Formula & Space group & Case & Method & Heat-capacity-weighted anharmonic linewidth (% of frequency) \\
\hline
Ca2HfSe4 & Pbam & at 300 K & ML-r²SCAN & 3.7 \\
Ba$_3$S$_4$ & C2/m & for T = 300 K & ML-r²SCAN+rVV10 & 3.3 \\
Na$_2$AlSi$_3$S$_8$(SH) & P$\bar{1}$ & for T = 300 K & ML-r²SCAN & 5.5 \\
KGeON & Pca21 & at 300 K & ML-r²SCAN & 1.9 \\